CaAgAs [Pnma], Ag-on-Ca antisite, defect formation energy minimized over growth conditions | ML-r²SCAN+rVV10 with HSE06 band edges (remark: further charges may be stable) | midgap formation energy: 0.35 eV
AgCd2GaTe4 [I-42m], Ag vacancy, defect formation energy minimized over growth conditions | ML-r²SCAN+rVV10 with HSE06 band edges (remark: further charges may be stable) | midgap formation energy: 0.09 eV
Ca5Ga2As6 [Pbam], C on As's site, in the growth that favours it most | ML-r²SCAN with HSE06 band edges (remark: further charges may be stable) | midgap formation energy: 3.05 eV
NaAcOBr2 [P4/nmm], interstitial O, in the growth that favours it most | ML-r²SCAN with HSE06 band edges (remark: further charges may be stable) | midgap formation energy: 1.73 eV
CdZn4S4Se [Imm2], Sn on Zn's site, in the growth that favours it most | ML-r²SCAN+rVV10 with HSE06 band edges (remark: further charges may be stable) | midgap formation energy: 1.20 eV
Y3CuGeS7 [P63], N at the S position, defect formation energy minimized over growth conditions | ML-r²SCAN with HSE06 band edges (remark: further charges may be stable) | midgap formation energy: 2.20 eV
CuAlSeS [I212121], H interstitial, defect formation energy minimized over growth conditions | ML-r²SCAN with HSE06 band edges (remark: further charges may be stable) | midgap formation energy: 1.80 eV
Ti3SnO8 [P2], Cu interstitial | an ML model of the study of a defect (r²SCAN, against HSE06's band edges, with one trapped carrier's self-interaction removed) (remark: further charges may be stable) | defect formation energy for a midgap Fermi level, minimized over the allowed atomic chemical potentials: 0.52 eV
Cs6BaAg2Sb2Se8 [C2/c], interstitial Se, in the growth that favours it most | ML-r²SCAN with HSE06 band edges (remark: further charges may be stable) | midgap formation energy: 0.62 eV
Pb4GeTe5 [R-3m], N interstitial, defect formation energy minimized over growth conditions | ML-r²SCAN with HSE06 band edges (remark: further charges may be stable) | midgap formation energy: 3.01 eV
Be3Si3Ni2Ag6Bi2S17 [P1], Be vacancy, in the growth that favours it most | ML-r²SCAN+rVV10 with HSE06 band edges (remark: further charges may be stable) | midgap formation energy: 0.60 eV
columbite-type MgNb2O6, F at the O position, defect formation energy minimized over growth conditions | ML-r²SCAN with HSE06 band edges (remark: further charges may be stable) | midgap formation energy: -0.62 eV
RbSbSe3 [P21/c], Rb vacancy, in the growth that favours it most | ML-r²SCAN+rVV10 with HSE06 band edges (remark: further charges may be stable) | midgap formation energy: 0.29 eV
BaBe2Si2O7 [Pmn21], Li on Be's site, in the growth that favours it most | ML-r²SCAN with HSE06 band edges (remark: further charges may be stable) | midgap formation energy: -0.36 eV
ordered In0.5Al0.5P [P-4m2], Ge at the In position | an ML model of the study of a defect (r²SCAN, against HSE06's band edges) (remark: further charges may be stable) | defect formation energy for a midgap Fermi level, minimized over the allowed atomic chemical potentials: 0.33 eV
Ag2Ga2TeSe3 [C2], N at the Te position, defect formation energy minimized over growth conditions | ML-r²SCAN+rVV10 with HSE06 band edges (remark: further charges may be stable) | midgap formation energy: 2.47 eV
YTaO4 [P2/c], Nb at the Ta position | an ML model of the study of a defect (r²SCAN, against HSE06's band edges) (remark: further charges may be stable) | defect formation energy for a midgap Fermi level, minimized over the allowed atomic chemical potentials: 0.33 eV
Sr3Al3As5 [R-3c], Al vacancy, defect formation energy minimized over growth conditions | ML-r²SCAN+rVV10 with HSE06 band edges (remark: further charges may be stable) | midgap formation energy: 1.14 eV
SrV2O6 [C2/m], native Sr interstitial, defect formation energy minimized over growth conditions | ML-r²SCAN with HSE06 band edges (remark: further charges may be stable) | midgap formation energy: 1.10 eV
Y2O3 [C2/m], N at the O position, defect formation energy minimized over growth conditions | ML-r²SCAN with HSE06 band edges (remark: further charges may be stable) | midgap formation energy: 1.10 eV
CuInZrSe3 [Cmcm], W at the Cu position, defect formation energy minimized over growth conditions | ML-r²SCAN with HSE06 band edges (remark: further charges may be stable) | midgap formation energy: 2.08 eV
LiSrPO4 [P31c], P vacancy, defect formation energy minimized over growth conditions | ML-r²SCAN with HSE06 band edges (remark: further charges may be stable) | midgap formation energy: 4.97 eV
SrTiSiO5 [C2/c], Ta on Ti's site, in the growth that favours it most | ML-r²SCAN with HSE06 band edges (remark: further charges may be stable) | midgap formation energy: -1.53 eV
HgSe [P3221], F at the Se position, defect formation energy minimized over growth conditions | ML-r²SCAN+rVV10 with HSE06 band edges (remark: further charges may be stable) | midgap formation energy: 0.76 eV
BaSb2B2O7 [R32], Co at the Sb position, defect formation energy minimized over growth conditions | ML-r²SCAN with HSE06 band edges (remark: further charges may be stable) | midgap formation energy: 2.23 eV
ScS2 [Pnma], Sc vacancy, defect formation energy minimized over growth conditions | ML-r²SCAN with HSE06 band edges (remark: further charges may be stable) | midgap formation energy: 1.32 eV
ErScBi4Te4I2O4 [P-1], I-on-O antisite, defect formation energy minimized over growth conditions | ML-r²SCAN with HSE06 band edges (remark: further charges may be stable) | midgap formation energy: 2.98 eV
HfO2 [Pnma], Se at the O position, defect formation energy minimized over growth conditions | ML-r²SCAN with HSE06 band edges (remark: further charges may be stable) | midgap formation energy: 3.52 eV
MgCd3Te4 [Amm2], Li on Mg's site, in the growth that favours it most | ML-r²SCAN+rVV10 with HSE06 band edges (remark: further charges may be stable) | midgap formation energy: 0.19 eV
ordered Ge0.1875Si0.8125 [P1], Co at the Ge position, defect formation energy minimized over growth conditions | ML-r²SCAN with HSE06 band edges (remark: further charges may be stable) | midgap formation energy: 2.85 eV